Estimates, from a fitted model

Columns: ML-estimated band gap [electron volts]; ML-estimated highest phonon frequency [cm-1]; ML-estimated fusion temperature [K]; ML-estimated total thermal conductivity [W/(m K)]; ML-estimated bulk modulus [GPa]
Tl₀.₁Na₀.₉TaF₆ is 6.4, 720, 705, 1.4, 18
Na2Sn(AsS3)2 is 1.9, 388, 749, 1.0, 24
Ba2 Sb1 Sc1 Se6 is 1.3, 274, 1355, 0.59, 46
Co₀.₇Zn₀.₃Cl₂ is 3.9, 349, 777, 1.9, 23
Cs0.06K1.94ReH9 (P-62m) is 5.7, 1990, 620, 1.9, 17
Sr3Ag2(SnTe4)2 is 0.8, 167, 1079, 0.50, 33
As1 Nb2 Rb3 Te11 (Cc) is 0.78, 271, 865, 0.57, 18
ScH2.94F0.06 is 2.3, 1676, 1181, 10, 80
As1 Ga1 La4 S9 is 2.3, 409, 1513, 1.0, 58
Cl6 La1 Na1 Rb2 is 6.6, 259, 980, 0.79, 18
In2 Na2 Se6 Si1 is 2.6, 439, 967, 0.9, 23
Cr1 S1 Te1 Tl1 is 0.34, 315, 1149, 1.0, 46
Ag2 As2 Cd1 Sr1 is 0.39, 183, 1191, 1.2, 58
Zn0.9Cd0.1S is 3.4, 338, 1731, 6.6, 75
RbLi₀.₃₃W₁.₆₇O₆ is 3.6, 1039, 1180, 1.6, 66
Cl6 Fe1 H24 Li3 O12 is 3.6, 3008, 491, 2.0, 23
BiNdO9W2 is 3.3, 924, 1497, 1.3, 100
Sm3SiCuS7 is 2.5, 529, 1546, 0.9, 74
Ce3AgIBr9 is 3.3, 191, 955, 0.51, 25
O₆Rh₁.₉₉Ru₀.₀₁W is 1.1, 807, 1808, 9, 240
YBi₂Br₀.₈₅Cl₀.₁₅O₄ (P4/mmm) is 2.4, 547, 1449, 1.6, 74
Dy8 O58 Pb17 Sr12 is 2.2, 651, 1737, 1.4, 130
HfS0.34Se1.66 is 1.3, 285, 1636, 4.4, 37
Br2O3 is 3.0, 773, 381, 2.1, 17
Ce2 Cu1 O6 Ti1 (P2₁/c) is 1.5, 690, 2088, 2.4, 140
FeGd3O6 is 3.3, 661, 2187, 3.6, 150
NaPSe2 is 2.1, 400, 712, 1.5, 21
Na₂.₉₆Li₀.₀₄Sb is 1.1, 232, 1084, 1.6, 22
Si₀.₁SePb₀.₉ is 0.33, 85.3, 1215, 1.1, 49
Ge0.99Si0.01F4 is 8.8, 798, 280, 3.2, 10
Fe₁.₅₆Ti₀.₄₄O₃ is 1.9, 721, 1781, 5.8, 190
GaAs₀.₉₉₄C₀.₀₀₆ (F4̄3m) is 1.4, 305, 1444, 29, 75